# Learned estimates of DFT results for known or invented materials

Tl6GaAsSe3S3 (No. 1), substitutional Nd on the As site / ML-r2SCAN+rVV10 with HSE06 band edges (remark: further charges may be stable; 4f levels left out) / (0/+1) defect level above the top of the valence band: 0.24 eV
RaMg2S3 (No. 71), S interstitial / ML-HSE (remark: further charges may be stable) / (0/+1) defect level above the top of the valence band: 0.35 eV
SrYF5 (C2/c), interstitial Sr / ML-HSE (remark: further charges may be stable) / (0/+1) defect level above the top of the valence band: 8.49 eV
BaU2S5 (No. 14), U interstitial / ML-r2SCAN+rVV10 with HSE06 band edges (remark: further charges may be stable) / (0/+1) defect level above the top of the valence band: 1.51 eV
Mg8In5N10I (No. 74), N vacancy / ML-r2SCAN with HSE06 band edges (remark: further charges may be stable) / (0/+1) defect level above the top of the valence band: 1.84 eV
AgMn2AsS4 (No. 121), substitutional Mg on the Mn site / ML-HSE (remark: further charges may be stable) / (0/+1) defect level above the top of the valence band: 0.08 eV
Mg10MnPbSe12 (No. 12), substitutional Al on the Se site / ML-r2SCAN with HSE06 band edges (remark: further charges may be stable) / (0/+1) defect level above the top of the valence band: 0.98 eV
ordered Mg0.5Zn0.5Se (No. 8), substitutional vanadium on the Mg site / ML-r2SCAN+rVV10 with HSE06 band edges (remark: further charges may be stable) / (0/+1) defect level above the top of the valence band: 1.68 eV
Mo2O4(P2O7) (No. 62), substitutional Re on the Mo site / ML-HSE (remark: further charges may be stable) / (0/+1) defect level above the top of the valence band: 2.33 eV
AgMgGaS3 (No. 8), substitutional Sr on the Ag site / ML-HSE (remark: further charges may be stable) / (0/+1) defect level above the top of the valence band: 2.09 eV
SrMg2Bi2 (P-3m1), La on Sr's site / ML-HSE (remark: further charges may be stable) / (0/+1) defect level above the top of the valence band: 1.13 eV
CrSi2 (No. 180), substitutional Ir on the Si site / ML-HSE (remark: further charges may be stable) / (0/+1) defect level above the top of the valence band: 0.33 eV